Output of a DFT surrogate for known or invented materials (not calculations)

1. RhCu3Si4 (space group Pm): ML-r²SCAN real part of the dielectric function at 633 nm 6
2. Ti2InIr2Pd2 (space group P3m1): ML-r²SCAN real part of the dielectric function at 633 nm 10